ML-r²SCAN predicts that Ca8B6Ir13PdAu6 (Pmmm) has a lowest plasma frequency of 2.2 eV. ML-r²SCAN predicts that Ru3PrN2 (P-4m2, tetragonal) has a lowest plasma frequency of 2.5 eV. ML-r²SCAN gives Pd8Ni2Fe (C2/m, monoclinic) a lowest plasma frequency of 4.2 eV. ML-r²SCAN predicts that CaPrCo4P4 (P4/mmm) has a lowest plasma frequency of 3.6 eV. ML-r2SCAN+rVV10 gives RhCa2C (P4/mmm, tetragonal) a lowest plasma frequency of 2.4 eV. ML-r2SCAN+rVV10 gives SnPoSe3 (P63mc, hexagonal) a lowest plasma frequency of 0.4 eV. ML-r2SCAN+rVV10 predicts that La8FSb3S3 (R-3m, rhombohedral) has a lowest plasma frequency of 1.7 eV. ML-r²SCAN predicts that Mn6GaN2Sn3 (C2/m, monoclinic) has a lowest plasma frequency of 2.1 eV. ML-r²SCAN predicts that GaPd2Ca2 (C2/c, monoclinic) has a lowest plasma frequency of 2.1 eV. ML-r²SCAN gives Al2PdCa6 (P-62m, hexagonal) a lowest plasma frequency of 2.1 eV. ML-r²SCAN predicts that Ni2GaPd5 (Pbam, orthorhombic) has a lowest plasma frequency of 3.4 eV. ML-r2SCAN+rVV10 predicts that La3BaTe4 (Cmmm, orthorhombic) has a lowest plasma frequency of 3.8 eV. ML-r²SCAN gives Au2IrPd2Mn2 (C2/m, monoclinic) a lowest plasma frequency of 2.5 eV. ML-r²SCAN predicts that TaHf4Mn5 (I4/mcm) has a lowest plasma frequency of 2.3 eV. ML-r²SCAN predicts that PuCdBaN3 (P21/m, monoclinic) has a lowest plasma frequency of 0.2 eV. ML-r²SCAN predicts that Pd3Sn4Ag3La4 (C2/m, monoclinic) has a lowest plasma frequency of 1.9 eV.